Estimates for ideal, clean interfaces

Na$_3$P(0001) [P6$_3$/mmc]/AlSb(111)A [F-43m] / ML-estimated r2SCAN+rVV10 / work per unit area to separate the interface into two free surfaces: 1 J m⁻²